Neural-network predictions for possibly hypothetical materials (not calculations)

WSeS in P-3m1, Br on Se's site, in the growth that favours it most | ML-r²SCAN+rVV10 with HSE06 band edges (remark: further charges may be stable) | formation energy with Fermi level in mid gap: 1.28 eV
Sb2S3 in P61, S vacancy, in the growth that favours it most | ML-r²SCAN with HSE06 band edges (remark: further charges may be stable) | formation energy with Fermi level in mid gap: 0.88 eV
SnHgLi2Se4 in Pmn2_1, La-on-Hg substitution, in the growth regime where the defect forms most readily | ML-r²SCAN+rVV10 with HSE06 band edges (remark: further charges may be stable) | formation energy with Fermi level in mid gap: 1.05 eV
Cd2Hg2MgS5 in I-4m2, H interstitial defect | an ML model of the study of a defect (r²SCAN+rVV10, against HSE06's band edges) (remark: further charges may be stable) | defect's formation energy in mid-gap, under the growth that favours it: 0.79 eV
BiLaBa2O6 in C2/m, Cl-on-O substitution, in the growth regime where the defect forms most readily | ML-r²SCAN with HSE06 band edges (remark: further charges may be stable) | formation energy with Fermi level in mid gap: 1.61 eV
Ga5Bi3O12 in Ia-3d, Ge-on-Ga substitution, in the growth regime where the defect forms most readily | ML-r²SCAN with HSE06 band edges (remark: further charges may be stable) | formation energy with Fermi level in mid gap: 0.45 eV
potassium lutetium sulfide in R-3m, K self-interstitial, in the growth regime where the defect forms most readily | ML-r²SCAN+rVV10 with HSE06 band edges (remark: further charges may be stable) | formation energy with Fermi level in mid gap: 1.39 eV
InAgTeSe in Cc, Te vacancy, in the growth regime where the defect forms most readily | ML-r²SCAN+rVV10 with HSE06 band edges (remark: further charges may be stable) | formation energy with Fermi level in mid gap: 1.83 eV